1L-MoS2/Tl(10-10) by ML-r2SCAN+rVV10 with HSE06 band edges (remark: this method failed a lab check) -> n-type Schottky barrier height 0.2 eV